Rough figures, taken from calculations and perturbed at random.

[approximate PBE0] The ε(2+/+) − E_v for a Ga vacancy in beta-gallium sesquioxide (remark: v_Ga(+2) can rearrange into a lower defect; the host may rearrange around v_Ga(+2); v_Ga(+1) can rearrange into a lower defect; the host may rearrange around v_Ga(+1); v_Ga can rearrange into a lower defect) is about 0.45 eV.
Turning to the In₀.₁₂₅Ga₀.₈₇₅As₀.₈₁₂₅P₀.₁₈₇₅/Al₀.₆₈₇₅Ga₀.₃₁₂₅As₀.₈₇₅P₀.₁₂₅ heterojunction, pseudomorphic on GaAs(001), the approximate HSE06+SOC E_c(second layer) - E_c(first layer) amounts to 0.45 eV.
Approximate r2SCAN+rVV10 with HSE06 band edges puts the E_v(film) - E_v(substrate) for Imma SiB₃(100) covered by Pnnm OsSb₂(010) at 0.3 eV.
Based on approximate hybrid DFT (HSE06), the binding energy E_b (positive means attraction) for Fermi level in the middle of the gap for Li on Zn's site next to S on O's site in wurtzite ZnO (P63mc) (remark: Li_Zn probably holds its hole too weakly here) is estimated at about 0.0 eV.
Approximate DFT (r2SCAN) puts the (0 0 1) in-plane migration barrier for Ca migration by the vacancy mechanism in BeO (P63mc, wurtzite, on Be's site, paired with a vacancy of Be, charge -2) at 2.4 eV.
For a system consisting of vacancy-mediated Sn diffusion on the Rh sublattice in fcc elemental rhodium (Fm3̄m, cubic), the approximate DFT (r2SCAN) monovacancy formation energy is 1.24 eV.
For interstitial Na at the GaP/Si(001) interface (1.69·10¹⁴ at./cm²), the segregation energy from bulk GaP expected from approximate hybrid DFT (HSE06) is about -0.26 eV.
Checked the approximate DFT (r2SCAN) activation energy for diffusion for vacancy-mediated Re diffusion on the Ir sublattice in fcc iridium (Fm3̄m, cubic) and got about 4.6 eV.
Evaluating the E_c(film) - E_c(substrate) for P3̄m1 HfS₂(0001) covered by R3̄c FeBO₃(0001) with approximate r2SCAN+rVV10 with HSE06 band edges gives about -0.21 eV.
Here the binding energy E_b (positive means attraction) for (F_O–Ti_Hf)⁰ formed from F_O⁺ + Ti_Hf⁻ for the Ti–F complex (Ti_Hf–F_O) in HfZrO₄ (hafnium zirconate) (Pc, monoclinic, ordered alloy phase) is given by approximate hybrid DFT (HSE06) as about 0.39 eV.
The approximate hybrid DFT (HSE06) result for the solute partitioning energy from silicon into Si₀.₇₅Ge₀.₂₅ of Tl in place of Ge or Si at the interface of Si0.75Ge0.25 on Si(001) (1.69×10¹⁴ per cm²) (remark: the alloy is an ordered stand-in) is about -0.31 eV.
With approximate DFT (r2SCAN), the energy of the highest saddle point for an impurity jump for vacancy-mediated Al diffusion on the Ag sublattice in fcc metallic silver (Fm3̄m, cubic) is about 0.0 eV.
